Estimates, from a fitted model

Columns: ML-estimated elastic modulus [GPa]; ML-estimated energy of formation [eV atom⁻¹]
Ti0.3V0.7C: 478 -0.67
Mn0.703Fe0.1976Co0.0494Cu0.05: 191 -0.05
Fm-3m TiC0.33N0.435Li0.145: 345 -1.33
Nb2GaTi: 157 -0.28
Zn0.73Rh0.27: 143 -0.37
Ag2Se0.9S0.1: 32.5 -0.12
Zr1.11Ti0.89O4: 227 -3.53
Ta1.5Mn1.5: 298 -0.17
Ir0.94Cu0.06: 460 0.04
Fe0.72Ni0.28: 153 -0.01
In5Ni2: 107 -0.18
tetragonal Hf2Tl (I4/mcm, #140): 137 -0.17
HfN5NbTaTiV: 419 -1.47
ordered Hf0.5Ti0.5Ta0.5Nb0.5C2: 494 -0.93
Er2Lu2In2Ge6O21: 147 -2.58
Co2Te3: 92 -0.20
Ag2S0.98Se0.02: 29.7 -0.11
Mn(AgSb)2: 46.1 -0.05
Mg2.99Ba0.01Sb1.5Bi0.49Te0.01: 38.8 -0.47
Ce2SeO2: 123 -3.43
TiSi1.182B0.788: 326 -0.73
Al3H7N9Te: 33.3 -0.34
Sr1.2Ba0.8InNbO6: 194 -2.94
H2C4O2N3: 19.8 -0.14
Lu2AlC: 145 -0.58
YErTeO6: 171 -2.87
CMo: 546 -0.19
TaMoC2: 484 -0.40
Ta0.54Fe0.27Ru0.03Al0.16: 250 -0.24
VFe1.034Ni0.066Sb: 151 -0.23
Hf0.06Ta0.94C0.94: 505 -0.76
Ta0.9Hf0.1C: 512 -0.77